Rough figures, taken from calculations and perturbed at random

## 2H-tungsten(IV) selenide, substitutional niobium on the tungsten site adjacent to the selenium vacancy (NbW–VSe)
approximate HSE06 results
binding energy (positive if they attract) (Fermi level at the conduction band's bottom): 0.03 eV

## alpha-quartz germanium oxide, germanium vacancy (VGe)
approximate HSE06 results
remark: v_Ge can rearrange into a lower defect
transition level above valence band (0/-2): 3.78 eV

## hafnium zirconate (HfZrO4) in Pc, substitutional carbon on the oxygen site adjacent to substitutional nitrogen on the oxygen site (CO–NO), alloy with ordered site occupancy
approximate HSE06 results
remark: a level of C_O–N_O may be missing
transition level below conduction band (-1/-3): 1.85 eV

## zinc blende gallium(III) arsenide in F-43m, substitutional nitrogen on the arsenic site adjacent to substitutional selenium on the arsenic site (NAs–SeAs)
approximate HSE06 results
binding energy (positive if they attract) (N_As(0) + Se_As(+1) → N_As–Se_As(+1)): 0.37 eV

## baddeleyite-type hafnium dioxide, substitutional strontium on the hafnium site adjacent to substitutional tantalum on the hafnium site (SrHf–TaHf)
approximate HSE06 results
transition level below conduction band (0/-1): 4.64 eV

## monoclinic zirconium oxide in P2_1/c, substitutional titanium on the zirconium site adjacent to an oxygen interstitial (Ti(Zr)–O(i))
approximate HSE06 results
binding energy (positive if they attract) (Ti_Zr(0) + O_i(+1) → Ti_Zr–O_i(+1)): 0.21 eV

## c-indium sesquioxide, substitutional silicon on the indium site adjacent to an oxygen interstitial (Si(In)–O(i))
approximate HSE06 results
binding energy (positive if they attract) (Si_In(+1) + O_i(+2) → Si_In–O_i(+3)): 0.15 eV

## wurtzite GaN in P63mc, C on N's site next to F on N's site
approximate HSE06 results
binding energy (positive if they attract) (C_N(0) + F_N(+2) → C_N–F_N(+2)): 0.17 eV

## α-aluminium oxide in R-3c, substitutional germanium on the aluminum site adjacent to substitutional zinc on the aluminum site (GeAl–ZnAl)
approximate HSE06 results
binding energy (positive if they attract) (Ge_Al(+1) + Zn_Al(-1) → Ge_Al–Zn_Al(0)): 0.49 eV

## rock salt magnesia, substitutional aluminum on the magnesium site adjacent to the oxygen vacancy (AlMg–VO)
approximate HSE06 results
binding energy (positive if they attract) (Fermi level at mid-gap): -0.41 eV

## 4H-SiC in P63mc, Ga on Si's site next to Ga on Si's site
approximate HSE06 results
transition level above valence band (0/-1): 0.46 eV

## monoclinic gallia, substitutional calcium on the gallium site adjacent to substitutional magnesium on the gallium site (CaGa–MgGa)
approximate HSE06 results
remark: the host may rearrange around Ca_Ga–Mg_Ga(+1)
binding energy (positive if they attract) (Ca_Ga(+1) + Mg_Ga(0) → Ca_Ga–Mg_Ga(+1)): 0.38 eV

## zircon (ZrSiO4), substitutional fluorine on the oxygen site adjacent to the zirconium vacancy (FO–VZr)
approximate HSE06 results
remark: the host may rearrange around F_O–v_Zr(+1)
transition level below conduction band (+1/-1): 5.11 eV

## AlN in P63mc, Br migration by the interstitial mechanism, wurtzite, charge -1
approximate r²SCAN results
remark: r2SCAN's barrier changed by +0.30 eV from the smaller supercell to the larger, so it may not be converged in the cell's size
migration barrier (within the (0 0 1) plane): 1.3 eV

## β-trisilicon tetranitride, migration of the iron interstitial, q=0, unpaired electrons: 2
approximate r²SCAN results
migration barrier (along [0 0 1]): 0.02 eV

## diamond cubic elemental silicon, substitutional gold adjacent to substitutional nitrogen (AuSi–NSi)
approximate HSE06 results
binding energy (positive if they attract) (Au_Si(0) + N_Si(0) → Au_Si–N_Si(0)): 1.52 eV